compound  symmetry  theory  compression modulus [GPa]
Zr7MnBa8O24  Pm-3m  ML-r2SCAN meta-GGA  167